Machine-learning estimates, not calculations

## YB2(10-11) [P6/mmm] with a VNi3(101) [I4/mmm] overlayer
ML-predicted r2SCAN+rVV10 results
work of separation: 4.28 J/m²

## KAlF4(001) [P4/mbm] with a MgTe2(100) [Pa-3] overlayer
ML-predicted r2SCAN+rVV10 results
work of separation: 0.17 J/m²